# A fitted model's guesses

| formula | symmetry | theory | estimated band gap [eV] |
|---|---|---|---|
| tetragonal Sr2Mg5Si3 | P4mm | ML-DFT-PBEsol | 0.00 |
| monoclinic TaCrPt2 | Cm | ML-DFT (r2SCAN) | 0.00 |